Estimated by a model fitted to DFT

| compound | method | remark | W_sep [J/m²] |
|---|---|---|---|
| Fdd2 Sr3P4(010) on P-3m1 La2O3(01-11) | estimated r²SCAN+rVV10 | - | 0.77 |
| Al(111) coating on YAlO3(100) (orthorhombic perovskite type) | estimated r²SCAN+rVV10 | this method failed a lab check: a work of adhesion's change between two substrates | 1.15 |
| orthorhombic YGe(001) deposited on D03 Fe3Si(110) | estimated r²SCAN+rVV10 | - | 2.34 |
| tetragonal TiAl3(101) deposited on cubic RuAl(111) | estimated r²SCAN+rVV10 | - | 5.81 |